{"formula": "Cs4ZnAs2", "sg": "R-3m", "case": "(10-17) surface", "xc": "ML-r2SCAN+U", "ionization potential [eV]": 2.15}
{"formula": "AgBiS2", "sg": "R-3m", "case": "(10-14) surface plane", "xc": "ML-r2SCAN+rVV10", "ionization potential [eV]": 4.50}
{"formula": "MgMnS2", "sg": "Pmc21", "case": "(010) surface plane", "xc": "ML-DFT (r2SCAN)", "ionization potential [eV]": 6.20}
{"formula": "Mg4GeO5", "sg": "Immm", "case": "(010) surface", "xc": "ML-DFT (r2SCAN)", "ionization potential [eV]": 3.82}
{"formula": "MnTaO4", "sg": "P-1", "case": "(100) surface plane", "xc": "ML-r2SCAN+U", "ionization potential [eV]": 6.47}
{"formula": "NbO2(OLi)", "sg": "P-1", "case": "(001) surface", "xc": "ML-r2SCAN+D4", "ionization potential [eV]": 7.52}
{"formula": "HfO2", "sg": "Pa-3", "case": "(111) surface plane", "xc": "ML-DFT (r2SCAN)", "ionization potential [eV]": 7.22}
{"formula": "Cd6Fe3Si2Hg6Te17", "sg": "R3m", "case": "(11-20) surface", "xc": "ML-r2SCAN+rVV10", "ionization potential [eV]": 5.03}
{"formula": "Zn2PH2Cl3", "sg": "Pmmn", "case": "(102) surface plane", "xc": "ML-DFT (r2SCAN)", "ionization potential [eV]": 6.84}
{"formula": "K2Ba3Ca5B6N12", "sg": "R-3m", "case": "(01-12) surface plane", "xc": "ML-DFT (r2SCAN)", "ionization potential [eV]": 2.61}
{"formula": "Ba7V4O17", "sg": "Fmmm", "case": "(110) surface plane", "xc": "ML-DFT (r2SCAN)", "ionization potential [eV]": 5.14}
{"formula": "CaMnTeO6", "sg": "Cm", "case": "(010) surface plane", "xc": "ML-DFT (r2SCAN)", "ionization potential [eV]": 6.44}
{"formula": "YAl3C3", "sg": "P63/mmc", "case": "(10-10) surface plane", "xc": "ML-DFT (r2SCAN)", "ionization potential [eV]": 3.85}
{"formula": "Na2Pb(OH)6", "sg": "R-3", "case": "(0001) surface plane", "xc": "ML-DFT (r2SCAN)", "ionization potential [eV]": 5.84}
{"formula": "ordered Mg0.5Zn0.5O", "sg": "Pbca", "case": "(100) surface plane", "xc": "ML-r2SCAN+rVV10", "ionization potential [eV]": 5.88}
{"formula": "Ca6Ge3B2Se11", "sg": "Pnma", "case": "(210) surface plane", "xc": "ML-DFT (r2SCAN)", "ionization potential [eV]": 4.68}
{"formula": "GeSbSe2Cl", "sg": "R-3m", "case": "(0001) surface", "xc": "ML-r2SCAN+rVV10", "ionization potential [eV]": 5.84}
{"formula": "RbLuP2O7", "sg": "P21/c", "case": "(110) surface plane", "xc": "ML-DFT (r2SCAN)", "ionization potential [eV]": 6.08}
{"formula": "LaYBr2Cl4", "sg": "C2", "case": "(001) surface plane", "xc": "ML-DFT (r2SCAN)", "ionization potential [eV]": 8.11}
{"formula": "NaBiS2", "sg": "C2/m", "case": "(001) surface", "xc": "ML-r2SCAN+D4", "ionization potential [eV]": 4.47}
{"formula": "In3VO7", "sg": "P21/m", "case": "(12-1) surface plane", "xc": "ML-DFT (r2SCAN)", "ionization potential [eV]": 7.01}
{"formula": "Cs2MgSnSe4", "sg": "I-42m", "case": "(102) surface", "xc": "ML-r2SCAN+rVV10", "ionization potential [eV]": 4.58}
{"formula": "Ca2ZrAl2VAt18", "sg": "C2/c", "case": "(22-1) surface plane", "xc": "ML-DFT (r2SCAN)", "ionization potential [eV]": 5.52}
{"formula": "Be5PoTe4", "sg": "I-4", "case": "(001) surface plane", "xc": "ML-DFT (r2SCAN)", "ionization potential [eV]": 5.34}
{"formula": "NaZn2AlO4", "sg": "Pmn21", "case": "(201) surface", "xc": "ML-DFT (r2SCAN)", "ionization potential [eV]": 5.46}
{"formula": "Ti2CoCuBi2O8", "sg": "P2", "case": "(10-2) surface plane", "xc": "ML-r2SCAN+rVV10", "ionization potential [eV]": 4.41}
{"formula": "Na3Ti6Al2InN12", "sg": "P-1", "case": "(001) surface plane", "xc": "ML-r2SCAN+rVV10", "ionization potential [eV]": 2.59}
{"formula": "Ni5Tc2O12", "sg": "R-3", "case": "(0001) surface plane", "xc": "ML-DFT (r2SCAN)", "ionization potential [eV]": 6.64}
{"formula": "Sr4TeS3", "sg": "R-3m", "case": "(01-12) surface", "xc": "ML-r2SCAN+rVV10", "ionization potential [eV]": 4.18}
{"formula": "GeNb2MoS6", "sg": "P6322", "case": "(0001) surface plane", "xc": "ML-r2SCAN+D4", "ionization potential [eV]": 4.89}
{"formula": "B3AlSb4", "sg": "I-42m", "case": "(102) surface", "xc": "ML-DFT (r2SCAN)", "ionization potential [eV]": 4.80}
{"formula": "TlNdP2S7", "sg": "P21/c", "case": "(100) surface plane", "xc": "ML-r2SCAN+rVV10", "remark": "4f levels left out", "ionization potential [eV]": 6.11}